Estimates for ideal, clean interfaces

{"formula": "tetragonal CuAl₂ (101)/tetragonal CsAgO (110) interface", "xc": "surrogate r²SCAN+rVV10", "remark": "this method failed a lab check: work of separation", "work per unit area to separate the interface into two free surfaces [J/m^2]": 1.3}
{"formula": "cubic BeS (100)/orthorhombic Ba₂ZnAs₂ (010) interface", "xc": "surrogate r²SCAN+rVV10", "work per unit area to separate the interface into two free surfaces [J/m^2]": 1.5}
{"formula": "cubic SrHg (111)/fcc Au (100) interface", "xc": "surrogate r²SCAN+rVV10", "work per unit area to separate the interface into two free surfaces [J/m^2]": 2.1}
{"formula": "tetragonal CoPt (100)/hexagonal NbAu₂ (112̄0) interface", "xc": "surrogate r²SCAN+rVV10", "work per unit area to separate the interface into two free surfaces [J/m^2]": 4.3}